Machine-learning estimates, not calculations

crystal  space group  case  method  remark  result
zincite (ZnO)  -  complex of phosphorus in place of one oxygen atom and interstitial sodium  ML-HSE06  shallow levels aren't counted  position of the +2/+1 level above the VBM 0.65 eV
B1 MgO  -  Na_i defect with Ag occupying one Mg site as its nearest neighbour  ML-estimated HSE06  -  fixed-charge binding energy (q = +1) 0.19 eV
4H-SiC  -  Au in place of one C atom paired with Te in place of one C atom  surrogate HSE06  shallow levels aren't counted  (+3/+2) level measured from the valence band maximum 0.23 eV
h-BN  P63/mmc  carbon atom occupying a boron site paired with substitutional titanium on the boron sublattice  ML-HSE06  shallow levels aren't counted  energy of the 0/-1 transition below the conduction band bottom 0.89 eV
AlAs  F-43m  vacancy-assisted F on As sites (with V_As) in charge state +3, zinc-blende  ML-predicted r2SCAN  -  long-range migration barrier 2.34 eV
garnet Y3Al5O12  -  O-site S with an adjacent O vacancy with charge 0  ML-predicted HSE06  -  migration enthalpy 3.76 eV
bixbyite In2O3  Ia-3  complex of a Se atom occupying an O site and interstitial Cu  ML-HSE06  -  reaction energy gain for Se_O(0) + Cu_i(+2) → Se_O–Cu_i(+2) 0.33 eV
GaAs  F-43m  vacancy-mediated oxygen diffusion, zinc-blende, on As's site, paired with a vacancy of As, charge +2  surrogate HSE06  -  migration enthalpy 2.42 eV
GeO2  P42/mnm  Fe on the Ge site paired with a Ge vacancy carrying total charge -3, rutile  ML-estimated r2SCAN  -  hopping barrier for long-range diffusion 2.8 eV
TiO2  P42/mnm  Al interstitial in the +1 charge state, rutile  ML-r2SCAN  -  migration barrier 1.31 eV
Si2N2O  -  Re(i) with charge +3, orthorhombic  surrogate r2SCAN  -  migration barrier 1.05 eV
α-Al2O3  R-3c  W on Al's site next to a vacancy of O  surrogate HSE06  shallow levels aren't counted  -2/-3 thermodynamic level (from VBM) 7.45 eV
rhombohedral LaAlO3  -  nearest-neighbor pair of a W_Al substitution and a Mg_Al substitution  ML-predicted HSE06  shallow levels aren't counted  transition level below conduction band (+1/0) 1.73 eV
monoclinic ZrO2  -  Al on Zr's site next to Cu on Zr's site  estimated HSE06  -  energy gain upon Al_Zr(0) + Cu_Zr(+1) → Al_Zr–Cu_Zr(+1) 1.26 eV
diamond cubic Si  Fd-3m  Ag on Si's site next to interstitial Be  estimated HSE06  shallow levels aren't counted  (+1/0) level measured from the valence band maximum 0.34 eV
molybdenite (MoS2)  P63/mmc  complex of As on the Mo site and a F atom at an interstitial site  surrogate HSE06  shallow levels aren't counted  0/-1 level relative to the VBM 0.48 eV
α-quartz SiO2  -  C replacing an O atom paired with an extra, interstitial O atom  ML-estimated HSE06  shallow levels aren't counted  transition level for +2/+1 relative to the VBM 1.81 eV
monoclinic HfO2  -  N_O-P_O pair  ML-estimated HSE06  shallow levels aren't counted  ε(0/-2) referenced to the valence band edge 3.22 eV
2H-WS2  -  rhenium in place of one tungsten atom next to a selenium atom occupying a sulfur site  surrogate HSE06  -  binding energy (positive if they attract) (Re_W(+1) + Se_S(0) → Re_W–Se_S(+1)) -0.11 eV
monoclinic Ga2O3  -  Se_O-V_Ga pair  estimated HSE06  -  binding energy for all-neutral constituents 4.18 eV
diamond (C)  -  Pd on C's site next to interstitial C  ML-predicted HSE06  shallow levels aren't counted  position of the 0/-1 level above the VBM 2.95 eV
alpha-CaF2  -  interstitial Be in the first coordination shell of Y on the Ca sublattice  ML-HSE06  -  binding energy of the neutral pair 0.44 eV
cubic BAs  F-43m  B monovacancy and one Cl atom in place of a host As atom on neighbouring sites  ML-predicted HSE06  -  binding energy (positive if they attract) (Cl_As(+1) + v_B(0) → Cl_As–v_B(+1)) 2.63 eV
wurtzite AlN  P63mc  Ca_Al-Mn_i pair  estimated HSE06  -  binding energy (positive if they attract) (Ca_Al(0) + Mn_i(+3) → Ca_Al–Mn_i(+3)) 1.71 eV